Estimated by a model fitted to DFT

| Crystal | Method | Remark | W_sep [J m⁻²] |
|---|---|---|---|
| Y₅Ge₃ (0001) on a Ti₆O (0001) substrate | estimated r²SCAN+rVV10 | - | 2.92 |
| Y (0001) on top of Fe2P-type Pd₂Si (10−11) | estimated r²SCAN+rVV10 | this method has passed no lab check, and failed one on pairs that react | 3.31 |
| Pm-3m LaPb3(100) on Pm-3m TmTl(100) | estimated r²SCAN+rVV10 | - | 2.06 |
| Zr₅Al₃C (10-10) on a Ni (100) substrate | estimated r²SCAN+rVV10 | - | 4.25 |
| Fm-3m Co2MnSi(211) on Pm-3m NbIr3(100) | estimated r²SCAN+rVV10 | - | 4.99 |
| NbSi₂ (10-10) on a CuInSe₂ (110) substrate | estimated r²SCAN+rVV10 | this method failed a lab check: work of separation | 1.5 |
| Pmmn Cu3Sn(001) on Pm-3m Ti3InN(100) | estimated r²SCAN+rVV10 | - | 2.53 |
| SrPd₂ (111) on a cubic PbTiO₃ (110) substrate | estimated r²SCAN+rVV10 | this method failed a lab check: work of separation | 1.56 |
| YSi (001) on a RbAu (110) substrate | estimated r²SCAN+rVV10 | this method failed a lab check: work of separation | 1 |
| CdCN₂ (01-12) on a BaSnF₆ (11-20) substrate | estimated r²SCAN+rVV10 | - | 0.51 |
| Pm-3m LuMg(111) on I4/mmm Ca4As2O(101) | estimated r²SCAN+rVV10 | this method failed a lab check: work of separation | 1.47 |
| Ta₂C (0001) on a hexagonal GaN (10-10) substrate | estimated r²SCAN+rVV10 | this method failed a lab check: work of separation | 3.96 |
| BeTe (100) on a CsPbCl₃ (100) substrate | estimated r²SCAN+rVV10 | - | 0.98 |
| ScB₂ (10-11) on a MgSe₂ (100) substrate | estimated r²SCAN+rVV10 | this method failed a lab check: work of separation | 2.05 |
| ZrSiS (001) on an YIr₂ (100) substrate | estimated r²SCAN+rVV10 | - | 1.88 |
| AgAlTe₂ (110) on a HfS₂ (0001) substrate | estimated r²SCAN+rVV10 | - | 0.17 |